Estimated by a model fitted to DFT

formula & method & remark & result \\
\hline
ScRh₃(100) (Pm-3m)/NiB(010) (Cmcm) stack & surrogate r²SCAN+rVV10 & - & ideal work of separation (W_sep) 3.89 J/m2 \\
PrHg(111) (Pm-3m)/Ti₂AlC(0001) (P6₃/mmc) stack & surrogate r²SCAN+rVV10 & - & ideal work of separation (W_sep) 2.71 J/m2 \\
W(110) on FeB-type TiB(101) & surrogate r²SCAN+rVV10 & this method has passed no lab check, and failed one on pairs that react & separation work 4.45 J/m2 \\
Imm2 Cu2SnTe3(121) on Cmcm ZrSi(001) & surrogate r²SCAN+rVV10 & - & ideal work of separation (W_sep) 1.64 J/m2 \\
La₃TaO₇(100) (Cmcm)/AlP(100) (F-43m) stack & surrogate r²SCAN+rVV10 & - & ideal work of separation (W_sep) 1.86 J/m2 \\
La(100) (Fm-3m)/GaP(100) (F-43m) stack & surrogate r²SCAN+rVV10 & this method failed a lab check: work of separation & ideal work of separation (W_sep) 3.69 J/m2 \\
HfW₂(111) (Fd-3m)/4H SiC(0001)B stack & surrogate r²SCAN+rVV10 & this method failed a lab check: work of separation & ideal work of separation (W_sep) 5.65 J/m2 \\
VTc(110) (Pm-3m)/BaH₂(001) (Pnma) stack & surrogate r²SCAN+rVV10 & this method failed a lab check: work of separation & ideal work of separation (W_sep) 1.38 J/m2 \\